Predictions of a model fitted to DFT for materials that may not exist

Crystal & Symmetry & Method & Hole mass [m_e] \\
\hline
TiMgIn2O6 & R3 & ML-DFT (r2SCAN) & 3.8 \\
C13H15O4Sb & P2_1 & ML-r2SCAN+rVV10 & 6.8 \\